Estimates, from a fitted model

# ML-estimated bulk modulus [gigapascals]; ML-estimated room-temperature thermal conductivity [W/m·K]; ML-estimated tensile modulus [gigapascals]; ML-estimated volume per atom [Å³/atom]
O11SZr4 147, 3.3, 134, 12.86
MgCr1.85Mo0.15O4 187, 9, 189, 10.43
Zr1.6Cr1.4 (Fd-3m) 120, 9, 95, 17.66
Ga0.0809In0.4582Nb3Te4 73, 1.5, 89, 24.9
BeGa2C2 157, 19, 268, 10.71
Ba2O7 50, 1.4, 49.7, 15.51
Li4Pd2ICl9 21.2, 1.0, 24.0, 22.1
LuOs4C12 255, 22, 298, 10.85
ZrCo2Ga 161, 26, 200, 13.91
Nd19Ga24 67, 6.6, 98, 24.5
Al0.82Ga1.18O3 210, 10, 293, 9.61
Ca8MgNiAs7 53, 1.5, 78, 24.5
Cs2Mn2Te4S3 18.0, 0.79, 24.3, 32.8
Hf2O7Sm2 175, 2.0, 235, 13.51
RbGaGe2O6 (C2/c) 80, 3.4, 112, 13.88
Fe0.76Ni0.24 130, 66, 156, 12.09
Ca2CrReO6 (Fm-3m) 180, 4.1, 220, 11.19
La0.3Pr0.7B 71, 14, 108, 19.52
K0.26Na1.74MgC2O6 65, 2.6, 86, 10.91
Ba2N0.9As0.1 (R-3m) 21.5, 1.8, 18.5, 35.7
La0.77Mg0.23CoO3 158, 3.5, 199, 10.89
Nb2InN 179, 18, 217, 15.11
TiB12 229, 48, 460, 7.54
CaFe4Sb11.64Si0.36 90, 1.7, 126, 22.2